Estimated by a model fitted to DFT

[ML-predicted r²SCAN+rVV10] Pm-3m YbHg(100) on P4132 Nb3Al2C(100): separation work = 2.64 J m-2
[ML-predicted r²SCAN+rVV10] Au (111) on top of MoO3 (100) (remark: this method failed a lab check: a work of adhesion's change between two substrates): ideal work of separation (W_sep) = 0.45 J m-2
[ML-predicted r²SCAN+rVV10] P-3m1 HfS2 (0001)/P-3m1 PtS2 (0001): separation work = 0.34 J m-2
[ML-predicted r²SCAN+rVV10] CuAu (101) on top of SrO (001) (remark: this method failed a lab check: a work of adhesion's change between two substrates): ideal work of separation (W_sep) = 0.9 J m-2
[ML-predicted r²SCAN+rVV10] Fm-3m Co (111)/Cmcm Hf3AlN (001): separation work = 3.93 J m-2
[ML-predicted r²SCAN+rVV10] P-3m1 PtTe2 (0001)/P6_3/mmc NiAs (10-10): separation work = 0.58 J m-2
[ML-predicted r²SCAN+rVV10] Fm-3m LaSe (100)/R-3m HgIn (10-14): separation work = 1.26 J m-2
[ML-predicted r²SCAN+rVV10] Pm-3m YPd3 (110)/Pnnm OsSb2 (010) (remark: this method failed a lab check: work of separation): separation work = 2.51 J m-2